Estimated by a model fitted to DFT

tetragonal NbAs(101)/tetragonal PrOI(001) interface
functional: estimated r2SCAN+rVV10
remark: this method failed a lab check: work of separation
interfacial work of separation: 0.3 J m-2

orthorhombic Ba$_{3}$GeO(010)/orthorhombic SrBi$_{2}$Ta$_{2}$O$_{9}$(100) interface
functional: estimated r2SCAN+rVV10
interfacial work of separation: 1.3 J m-2

orthorhombic HfSi$_{2}$(010)/cubic TiRu(111) interface
functional: estimated r2SCAN+rVV10
interfacial work of separation: 5.3 J m-2

cubic LaPd$_{3}$(111)/orthorhombic CuSe$_{2}$(001) interface
functional: estimated r2SCAN+rVV10
interfacial work of separation: 2.2 J m-2

orthorhombic Cu$_{3}$Al(021)/cubic Co$_{2}$MnGa(100) interface
functional: estimated r2SCAN+rVV10
interfacial work of separation: 3.7 J m-2

tetragonal Cu$_{2}$S(100)/cubic LiZnP(110) interface
functional: estimated r2SCAN+rVV10
interfacial work of separation: 0.8 J m-2

cubic SrHg(111)/trigonal CaMg$_{2}$Sb$_{2}$(0001) interface
functional: estimated r2SCAN+rVV10
remark: this method failed a lab check: work of separation
interfacial work of separation: 0.9 J m-2

cubic VTc(100)/rhombohedral NaRhO$_{2}$(10$\bar{1}$4) interface
functional: estimated r2SCAN+rVV10
remark: this method failed a lab check: work of separation
interfacial work of separation: 4.8 J m-2

P63/mmc Hf2S(10-12) on Pm-3m MgAu(100)
functional: estimated r2SCAN+rVV10
interfacial work of separation: 3.2 J m-2

cubic Al(111)/rhombohedral KTbS$_{2}$(10$\bar{1}$4) interface
functional: estimated r2SCAN+rVV10
remark: this method failed a lab check: work of separation
interfacial work of separation: 0.7 J m-2

rhombohedral MgPdF$_{6}$(01$\bar{1}$2)/orthorhombic LaYO$_{3}$(001) interface
functional: estimated r2SCAN+rVV10
interfacial work of separation: 1.5 J m-2

cubic ZrRu(100)/rhombohedral HgIn(10$\bar{1}$4) interface
functional: estimated r2SCAN+rVV10
interfacial work of separation: 3.2 J m-2

cubic InTe(100)/hexagonal ScB$_{2}$(11$\bar{2}$0) interface
functional: estimated r2SCAN+rVV10
interfacial work of separation: 1.6 J m-2

cubic LiZn(100)/cubic RuAl(100) interface
functional: estimated r2SCAN+rVV10
interfacial work of separation: 4.3 J m-2

hexagonal Y$_{5}$Ge$_{3}$(10$\bar{1}$0)/hexagonal PtSn(10$\bar{1}$1) interface
functional: estimated r2SCAN+rVV10
interfacial work of separation: 3.2 J m-2

P-6m2 WC(10-10) on P6/mmm HfB2(10-11)
functional: estimated r2SCAN+rVV10
interfacial work of separation: 4.3 J m-2